Surrogate-model predictions

Formula & Theory & Remark & Work of separation [J/m²] \\
\hline
V(111) [Im-3m]/Au(110) [Fm-3m] stack & ML-r2SCAN+rVV10 & - & 4 \\
HfIr$_{3}$(100) [Pm-3m]/WSe$_{2}$(0001) [P6$_{3}$/mmc] stack & ML-r2SCAN+rVV10 & this method failed a lab check: work of separation & 1.63 \\